Values estimated by a neural network for possibly hypothetical materials.

With ML-HSE06 + SOC, we obtain for the In0.125Al0.375Ga0.5As0.125Sb0.875/Ga0.5Al0.5Sb heterojunction on a (110) GaSb substrate (remark: this method failed a lab check) an E_v(In0.125Al0.375Ga0.5As0.125Sb0.875) - E_v(Al0.5Ga0.5Sb) of 0.01 eV.

Calculations on the Na_Nb defect in Na2Nb4O11 in R-3c, no. 167 with ML-DD-RSH-CAM (remark: further charges may be stable) yield an E(-1/0) - E_VBM of 2.31 eV.

Calculations on Er5Si3/Si(100), with interfacial Ir with ML-r2SCAN meta-GGA yield a specific interface energy γ_i of 0.18 J m-2.

With ML-r²SCAN+rVV10, we obtain for the Pd3Bi2Te6(1 0 0) surface in Fddd, no. 70 a surface energy γ of 0.37 J m-2.

Calculations on Ti12PtGa3 in Pmmm, no. 47 with ML-r2SCAN meta-GGA yield an E_form of -0.41 eV atom⁻¹.

With ML-r2SCAN meta-GGA, we obtain for Ba6SmAl9Ga8Pd2 in R3m, no. 160 an E_form of -0.51 eV atom⁻¹.

With ML-r2SCAN meta-GGA, we obtain for WN on Ge(111) a specific interface energy γ_i of -0.86 J m-2.

With ML-r2SCAN meta-GGA, we obtain for Ba4Cd2Te4Mo2Pd in P3, no. 143 a mean linear CTE at room temperature of 14.8 ×10⁻⁶ K⁻¹.

With ML-r²SCAN+rVV10, we obtain for Sr2ZnP2 in Ibam, no. 72 (remark: without LO-TO splitting) a highest-frequency Γ mode without LO–TO splitting of 290 cm^-1.

Calculations on the CsInBr4(0 0 1) surface in Pnma, no. 62 (from the bulk band edges) with ML-HSE06 hybrid DFT yield an ionization energy of 7.77 eV.

Calculations on the ordered Mo0.6W0.4O3(3 0 -2) surface in Cm, no. 8 (from the bulk band edges) with ML-HSE06 hybrid DFT yield an ionization energy of 9.31 eV.

With ML-r²SCAN+rVV10, we obtain for Pm-3m YbIn(110) on Fm-3m Na2Se(110) (remark: this method failed a lab check) an ideal work of separation of 0.79 J m-2.

Calculations on Si0.7Y0.24Mg0.06OxNy glass (N/(N+O) = 0.29) with ML-r²SCAN with HSE06's shift (remark: a learned potential made the glass; this method failed a lab check) yield a predicted E_g (Tauc) of 5.07 eV.

With ML-HSE06 hybrid DFT, we obtain for Bi2TeSe2 in R-3m an ε_inf of 18.4.

With ML-r²SCAN+rVV10 on a learned potential's paths, we obtain for Mg vacancy diffusion in Mg2ZnTeSe2 in Cmc21, no. 36 (ion charge: 2, path: the easiest) a diffusion barrier of 0.70 eV.

With ML-r²SCAN+rVV10, we obtain for Ir(111) on Ca-terminated orthorhombic perovskite-type CaSnO3(010) (remark: this method failed a lab check) an ideal work of separation of 1.13 J m-2.